We used a machine-learned model to estimate what the named method would give for every value below; these are not calculations or measurements. Some random noise has been added.

The neutral complex binding energy that estimated HSE06 assigns to a defect pair in fluorite CaF2 with C at a site normally held by F next to the S-on-F substitution is 4.2 eV.
Applied to the nearest-neighbour configuration of Ta at a site normally held by La and the S interstitial in LaAlO3 (R-3c), estimated HSE06 gives the pair stabilization energy (energy saved by combining two neutral defects into a neutral complex) as 6.63 eV.
Property: defect binding energy (pair and separate parts all uncharged, positive means bound); system: β-Si3N4 containing the Li interstitial and the Mg_Si substitutional defect as nearest neighbours; estimated HSE06 value: 4.6 eV.
Modelling substitutional Hf on the Ce site in the first coordination shell of interstitial Fe in fluorite CeO2 with estimated HSE06, one finds that the binding energy (energy released when two neutral defects form a neutral pair) is about 2.0 eV.
Based on estimated HSE06, the neutral-state binding energy for Hf at a site normally held by Ga next to the N_O substitutional defect in Ga2O3 (C2/m) is estimated at 2.6 eV.
Estimated HSE06 | one Ti atom in an interstitial position with F on the Se sublattice as its nearest neighbour in WSe2 (P63/mmc) | neutral binding energy (referenced to the two isolated neutral defects, positive if pairing is favoured) | 2.0 eV
Within the estimated HSE06 approximation, the binding energy (neutral pair relative to its separate neutral parts, positive if bound) for GaN (P63mc) with one Ge atom in place of a host Ga atom sitting right next to one S atom in an interstitial position takes the value 2.13 eV.
System: Cl at a site normally held by O and a single W interstitial side by side in Y2O3 (Ia-3) (remark: all defects neutral); functional: estimated HSE06; pair binding energy: 0.0 eV.
